Values estimated by a neural network for materials that may not exist (not simulated directly).

an ML model of the study of adsorption in HSE06 (starting from r2SCAN's structures) run on (011) orthorhombic Ag3Be2Co2Zn14 surface (space group C222) finished: HSE06-calculated hydrogen adsorption energy ΔE_H = -0.30 eV
ML-RPBE run on (111) tetragonal Pd4S surface (space group P-421c) finished: DFT (RPBE) adsorption energy for C* = 2.00 eV